These calculated values have been blurred a little, so none is exact

- bixbyite Y2O3, Ge at an Y site paired with Hf replacing an Y atom: approximate HSE06 position of the 0/-1 level above the VBM 4.47 eV
- 4H-SiC, O on C's site next to Ti on Si's site: approximate HSE06 0/-1 level relative to the VBM 2.71 eV
- β-Ga2O3, Si on Ga's site next to Zn on Ga's site: approximate HSE06 energy gain upon Si_Ga(+1) + Zn_Ga(-1) → Si_Ga–Zn_Ga(0) 0.46 eV
- hexagonal GaN, sulfur in place of one nitrogen atom next to a vacant nitrogen site: approximate HSE06 binding energy with the Fermi level at the conduction band's bottom 1.15 eV